Output of a DFT surrogate for materials that may not exist.

With ML-DFT (r2SCAN), we obtain for AcSb5O12 [R-3m] (remark: without LO-TO splitting) a highest zone-center phonon frequency of 796 cm-1. With ML-DFT (r2SCAN), we obtain for TlHP₂O₆ [No. 2] (remark: without LO-TO splitting) a highest zone-center phonon frequency of 2454 cm-1. With ML-r²SCAN+U, we obtain for CuFe₂(P₂O₇)₂ [No. 14] (remark: without LO-TO splitting) a highest zone-center phonon frequency of 1263 cm-1. With ML-DFT (r2SCAN), we obtain for FrCd₂AsO [No. 44] (remark: without LO-TO splitting) a highest zone-center phonon frequency of 418 cm-1. Calculations on Ba₇CaAl₈O₂₀ [No. 2] with ML-DFT (r2SCAN) (remark: without LO-TO splitting) yield a highest zone-center phonon frequency of 876 cm-1. Calculations on In₂SiSe₅ [No. 14] with ML-r²SCAN+rVV10 (remark: without LO-TO splitting) yield a highest zone-center phonon frequency of 469 cm-1. With ML-r²SCAN+U, we obtain for Sr₇Cu₈ZnO₁₆ [No. 8] (remark: without LO-TO splitting) a highest zone-center phonon frequency of 622 cm-1. Calculations on Na₄Lu(CO₃)₃F [No. 9] with ML-DFT (r2SCAN) (remark: without LO-TO splitting) yield a highest zone-center phonon frequency of 1547 cm-1. Calculations on CsInSe₂ [No. 8] with ML-r²SCAN+rVV10 (remark: without LO-TO splitting) yield a highest zone-center phonon frequency of 236 cm-1. With ML-r²SCAN+U, we obtain for Ba2FeRuO6 [Fm-3m] (remark: without LO-TO splitting) a highest zone-center phonon frequency of 711 cm-1. Calculations on BaVInFe₅O₁₁ [No. 62] with ML-r²SCAN+U (remark: without LO-TO splitting) yield a highest zone-center phonon frequency of 727 cm-1. With ML-r²SCAN+rVV10, we obtain for K3GaAs2S8 [C2/c] (remark: without LO-TO splitting) a highest zone-center phonon frequency of 468 cm-1. Calculations on ZnMnSeO6 [C2/c] with ML-r²SCAN+U (remark: without LO-TO splitting) yield a highest zone-center phonon frequency of 734 cm-1. Calculations on SrSc₂Se₄ [No. 10] with ML-r²SCAN+rVV10 (remark: without LO-TO splitting) yield a highest zone-center phonon frequency of 279 cm-1. Calculations on Pa₈Zn₄Si₉Ge₃ [No. 5] with ML-HSEsol (remark: without LO-TO splitting) yield a highest zone-center phonon frequency of 375 cm-1. Calculations on SbAsSeS₂ [No. 14] with ML-r²SCAN+rVV10 (remark: without LO-TO splitting) yield a highest zone-center phonon frequency of 354 cm-1.